Estimated by a model fitted to DFT

surrogate r2SCAN+rVV10 gives Fd-3m LaNi2(111) on Fd-3m ZrMo2(111) a work of separation of 4.2 J/m2. surrogate r2SCAN+rVV10 gives CuCrO2(01-12)/ZnSnAs2(110) a work of separation of 0.7 J/m2.